Learned estimates of DFT results (not calculations):

With ML-r²SCAN+rVV10 shifted to the HSE06 gap, we obtain for Be9PbBr11N5 (space group P-1, no. 2) a refractive index n (λ → ∞) of 1.88. Calculations on ZnAlAsS (space group Cc, no. 9) with ML-r²SCAN and PBEsol+U yield a frequency ω of the strongest infrared-active mode of 396 cm⁻¹.